{"formula": "BaMgCN₂Br₂", "sg": "Cm", "xc": "ML-r2SCAN", "hole effective mass m_p* [m_0]": 3.01}
{"formula": "SnCoSe₃", "sg": "C2/m", "xc": "ML-r2SCAN+U", "hole effective mass m_p* [m_0]": 1.25}
{"formula": "CuKCsHCl₆", "sg": "R3̄", "xc": "ML-r2SCAN+rVV10", "hole effective mass m_p* [m_0]": 5.1}
{"formula": "La₇SbO₁₂", "sg": "R3̄", "xc": "ML-r2SCAN", "hole effective mass m_p* [m_0]": 6.0}
{"formula": "AgRuCl6", "sg": "Pnma", "xc": "ML-r2SCAN", "hole effective mass m_p* [m_0]": 3.7}
{"formula": "Mg₃Si₃TeO₁₁", "sg": "P2₁2₁2₁", "xc": "ML-r2SCAN+rVV10", "hole effective mass m_p* [m_0]": 9.3}
{"formula": "BaSrMn2O6", "sg": "P-6m2", "xc": "ML-r2SCAN+U", "hole effective mass m_p* [m_0]": 3.03}
{"formula": "C₉H₁₆B₉NO", "sg": "P1̄", "xc": "ML-HSE06 with spin-orbit coupling where it matters, averaged at 300 K, over all directions", "average hole effective mass (HSE06) [m_0]": 12.5}
{"formula": "Bi₂Se₂S", "sg": "Immm", "xc": "ML-r2SCAN+rVV10", "hole effective mass m_p* [m_0]": 0.233}
{"formula": "CaSr₂Cl₆", "sg": "P4₂/mnm", "xc": "ML-r2SCAN+rVV10", "hole effective mass m_p* [m_0]": 2.88}
{"formula": "AgAc₃GeS₇", "sg": "P6₃", "xc": "ML-r2SCAN", "hole effective mass m_p* [m_0]": 1.60}
{"formula": "YbRbCs₂S₃O₁₂", "sg": "P2₁/m", "xc": "ML-r2SCAN", "hole effective mass m_p* [m_0]": 27.2}
{"formula": "C₁₄H₁₄O₃", "sg": "P2₁", "xc": "ML-r2SCAN", "hole effective mass m_p* [m_0]": 10.1}
{"formula": "MoLa₂O₅", "sg": "Pnma", "xc": "ML-r2SCAN", "hole effective mass m_p* [m_0]": 4.5}
{"formula": "CaAlBO4", "sg": "I-4", "xc": "ML-r2SCAN", "hole effective mass m_p* [m_0]": 6.3}
{"formula": "ZnCa₂As₂", "sg": "Cmcm", "xc": "ML-r2SCAN", "hole effective mass m_p* [m_0]": 0.45}
{"formula": "Ga₉Al₅As₂₆", "sg": "P4̄3m", "xc": "ML-r2SCAN", "hole effective mass m_p* [m_0]": 0.71}
{"formula": "Cd₂TeS", "sg": "Cm", "xc": "ML-r2SCAN", "hole effective mass m_p* [m_0]": 0.56}
{"formula": "Ag₄GeS₄", "sg": "P4̄2₁c", "xc": "ML-r2SCAN", "hole effective mass m_p* [m_0]": 1.07}
{"formula": "BeZn₃S₄", "sg": "R3m", "xc": "an ML model of a calculation of effective masses (r2SCAN on HSE06's structure, without spin-orbit coupling)", "average effective mass of holes [m_0]": 0.86}
{"formula": "ZnAlHf₂AsS₅", "sg": "P1̄", "xc": "ML-r2SCAN", "hole effective mass m_p* [m_0]": 0.68}
{"formula": "Sn₂Ga₆CdMgP₁₀", "sg": "P1̄", "xc": "ML-r2SCAN+rVV10", "hole effective mass m_p* [m_0]": 0.57}
{"formula": "MgCu₂SiTe₄", "sg": "Pnma", "xc": "ML-r2SCAN+rVV10", "hole effective mass m_p* [m_0]": 0.63}
{"formula": "In₅As₃P₂", "sg": "C2", "xc": "ML-r2SCAN+rVV10", "hole effective mass m_p* [m_0]": 0.44}
{"formula": "CaInTaO5", "sg": "Pm", "xc": "ML-r2SCAN", "hole effective mass m_p* [m_0]": 2.97}
{"formula": "SnSr₂S₄", "sg": "Pnma", "xc": "ML-r2SCAN+rVV10", "hole effective mass m_p* [m_0]": 1.90}
{"formula": "Ac3InS6", "sg": "Cmc21", "xc": "ML-r2SCAN", "hole effective mass m_p* [m_0]": 1.70}
{"formula": "ScAgSe₂", "sg": "P3̄m1", "xc": "ML-r2SCAN", "hole effective mass m_p* [m_0]": 0.41}
{"formula": "CdPb₃S₄", "sg": "R3̄m", "xc": "ML-r2SCAN+rVV10", "hole effective mass m_p* [m_0]": 0.290}
{"formula": "AlCd₂LiSe₄", "sg": "Cm", "xc": "ML-r2SCAN+rVV10", "hole effective mass m_p* [m_0]": 0.87}
{"formula": "Ra2B4Os2Cl5O12", "sg": "Cm", "xc": "ML-r2SCAN+rVV10", "hole effective mass m_p* [m_0]": 8.8}
{"formula": "TlNaS₂", "sg": "Pna2₁", "xc": "ML-HSE06 with spin-orbit coupling where it matters, averaged at 300 K, over all directions", "average hole effective mass (HSE06) [m_0]": 1.56}